Predictions of a model fitted to DFT for possibly hypothetical materials

Formula, Space group, System, Theory, Result
La4In2S, #12, -, ML-r2SCAN, DOS at E_F with SOC 0.8 per eV per atom
CoPtGa, #194, (0001) face, ML-r2SCAN, half the trace of the surface stress tensor (tensile positive) 1.4 N/m